Predictions of a model fitted to DFT for possibly hypothetical materials

When a-(SnO2)0.61(TeO2)0.23(SiO2)0.1(ZnO)0.06 is calculated with ML-r2SCAN (remark: a learned potential made the glass), the static dielectric constant is 14.0. When a-Ga11Ti4Te85 (at.%) is calculated with ML-r2SCAN (remark: a learned potential made the glass), the static dielectric constant is 31.9. We ran ML-r2SCAN on amorphous Ag47Ga35Hf18 oxynitride with 5% N (remark: a learned potential made the glass) and found that its static dielectric constant is 15.7. We ran ML-r2SCAN on a-(Al2O3)0.57(Ga2O3)0.43 (remark: a learned potential made the glass) and found that its static dielectric constant is 9.8.